Estimates, from a fitted model

# ML-estimated zero-frequency dielectric constant; ML-estimated formation enthalpy [eV/atom]
Ag<sub>3</sub>NbTe<sub>4</sub>: 7.7 -0.26
Al0.85Sc0.15N: 12.3 -1.69
Li<sub>6</sub>K<sub>2</sub>S<sub>2</sub>Br<sub>2</sub>O<sub>9</sub>: 6.3 -2.14
Ba1.92Nd0.04Ce0.04MgGe1.9Pt0.1O7 (P-421m): 8.9 -2.69
Hf<sub>0.86</sub>Er<sub>0.14</sub>S<sub>1.943</sub>: 22.7 -1.81
CoMnGd<sub>2</sub>S<sub>6</sub>: 19.7 -1.50
orthorhombic Ti<sub>0.25</sub>Mo<sub>0.025</sub>Ir<sub>0.225</sub>Hf<sub>0.25</sub>Sn<sub>0.25</sub>O<sub>2</sub> (Pbcn): 26.6 -2.48
Ba<sub>2</sub>InNbLa<sub>0.0338</sub>Sm<sub>0.0022</sub>O<sub>6.054</sub>: 30.1 -2.95